Surrogate-model predictions

With estimated r²SCAN+rVV10, we obtain for P4132 Nb3Al2C(100) on P4/nmm ZrS(001) a W_sep of 2.2 J/m2.
Calculations on the Gd2BiO2(101)/YIr2(100) interface with estimated r²SCAN+rVV10 yield a W_sep of 2.4 J/m2.
Calculations on the AgYTe2(001)/Sc4C3(100) interface with estimated r²SCAN+rVV10 yield a W_sep of 1.7 J/m2.
With estimated r²SCAN+rVV10, we obtain for the Ti6O(0001)/Pd13Te3(111) interface a W_sep of 4.5 J/m2.
With estimated r²SCAN+rVV10, we obtain for the HgIn(01-12)/ScAlN2(100) [wurtzite (11-20)] interface (remark: this method failed a lab check: work of separation) a W_sep of 1.2 J/m2.
With estimated r²SCAN+rVV10, we obtain for the ZrTe2(0001)/Ag3PSe4(010) interface (remark: this method failed a lab check: work of separation) a W_sep of 0.3 J/m2.
Calculations on P-31c Ti3O(0001) on P6/mmm YCu5(0001) with estimated r²SCAN+rVV10 yield a W_sep of 4.3 J/m2.
Calculations on P2/c YTaO4(010) on F-43m VFeSb(110) with estimated r²SCAN+rVV10 yield a W_sep of 1 J/m2.
With estimated r²SCAN+rVV10, we obtain for C2/m TaSb2(20-1) on Pm-3m NiAl(110) a W_sep of 1.6 J/m2.
With estimated r²SCAN+rVV10, we obtain for Pnma SrCO3(001) on P-3m1 CaI2(0001) a W_sep of 0.2 J/m2.
With estimated r²SCAN+rVV10, we obtain for the Ca3BiN(110)/Ba2BiSbO6(11-20) interface a W_sep of 0.8 J/m2.
Calculations on the Ti2GaC(0001)/Rh(100) interface with estimated r²SCAN+rVV10 yield a W_sep of 6.4 J/m2.
With estimated r²SCAN+rVV10, we obtain for Y(0001) on AlF3(11−20) (remark: this method failed a lab check: a work of adhesion's change between two substrates) a W_sep of 1.1 J/m2.
With estimated r²SCAN+rVV10, we obtain for Fm-3m LiF(100) on F-43m TiCoSb(110) a W_sep of 0.5 J/m2.
With estimated r²SCAN+rVV10, we obtain for Rh(001) on TiB(210) (remark: this method has passed no lab check, and failed one on pairs that react) a W_sep of 5.4 J/m2.
Calculations on the CaF2(111)/Li2Se(111) interface with estimated r²SCAN+rVV10 yield a W_sep of 0.3 J/m2.
Calculations on the Pt2Ge(10-10)/CaZnF4(112) interface with estimated r²SCAN+rVV10 (remark: this method failed a lab check: work of separation) yield a W_sep of 0.7 J/m2.
Calculations on the LaRh2(100)/HgIn(01-12) interface with estimated r²SCAN+rVV10 yield a W_sep of 2.5 J/m2.
Calculations on Fm-3m CoSi2(111) on P63/mmc BaAgSb(0001) with estimated r²SCAN+rVV10 (remark: this method failed a lab check: work of separation) yield a W_sep of 0.9 J/m2.
With estimated r²SCAN+rVV10, we obtain for the NbSi2(0001)/KLaS2(0001) interface (remark: this method failed a lab check: work of separation) a W_sep of 0.3 J/m2.
With estimated r²SCAN+rVV10, we obtain for Fm-3m PbS(100) on P42/mnm GeO2(100) a W_sep of 0.4 J/m2.
Calculations on the La2O2Se(01-11)/CaZn2As2(10-11) interface with estimated r²SCAN+rVV10 yield a W_sep of 1.1 J/m2.
With estimated r²SCAN+rVV10, we obtain for the Ti3Ge(110)/HfSiS(001) interface a W_sep of 1.8 J/m2.
Calculations on the Mo(110)/Pd3S(001) interface with estimated r²SCAN+rVV10 yield a W_sep of 3.6 J/m2.
Calculations on Fm-3m Ag(110) on P63/mmc WSe2(0001) with estimated r²SCAN+rVV10 (remark: this method failed a lab check: work of separation) yield a W_sep of 0.8 J/m2.
With estimated r²SCAN+rVV10, we obtain for Ta(110) on TiSi-ended Ti5Si3(0001) (Mn5Si3 structure) (remark: this method has passed no lab check, and failed one on pairs that react) a W_sep of 4.2 J/m2.
With estimated r²SCAN+rVV10, we obtain for the Zn(10-10)/HfH2(112) interface a W_sep of 2.1 J/m2.
Calculations on Pnnm PtGe2(110) on Pm-3n W(110) with estimated r²SCAN+rVV10 yield a W_sep of 3.7 J/m2.
Calculations on Pm-3m MgAg(110) on Pm-3n Nb3Sn(110) with estimated r²SCAN+rVV10 yield a W_sep of 2.7 J/m2.
Calculations on the LiAlSi(100)/CsBr(110) interface with estimated r²SCAN+rVV10 yield a W_sep of 0.5 J/m2.
With estimated r²SCAN+rVV10, we obtain for the GeS(100)/ZnAl2Te4(100) interface a W_sep of 0.2 J/m2.
With estimated r²SCAN+rVV10, we obtain for the LiO(10-10)/Ba2TiO4(001) interface a W_sep of 1 J/m2.